Estimates, from a fitted model

For each compound: ML-estimated Debye temperature θ_D [K]; ML-estimated linear expansion coefficient [10⁻⁶/K]; ML-estimated shear modulus [gigapascals]; ML-estimated bulk modulus [GPa]
LuTi$_4$Ag = 291 10 40.1 96
CaLaPO = 341 13 39.8 73
GdC = 335 9 55 96
NaGa2Ir = 257 16 36.1 107
Nb$_{3.21}$Al$_{0.79}$ (Pm$\bar{3}$n) = 288 8 44.2 180
Nb$_{0.76}$S$_{0.24}$ = 360 8 81 198
Sc$_{0.75}$Cr$_{0.25}$In$_3$ = 210 19 27.0 69
Ca$_{2.8}$Mg$_{0.2}$Fe$_2$Si$_3$O$_{12}$ = 715 6.9 87 154
CdCo$_3$Sn = 301 13 55 128
GdCuO3 = 422 11 70 158
Li0.88Nb3N3.51O0.49 = 474 9 125 232
Cs3AsS9P3 = 157 30 6.7 11.7
Fe$_{13}$Pr (Fm$\bar{3}$c) = 399 10 69 129
DyCuW$_2$O$_8$ = 338 8 44.2 115
LuScPd$_4$ = 261 13 49.7 142
TlTe2BiBr8 = 116 29 6.8 15.1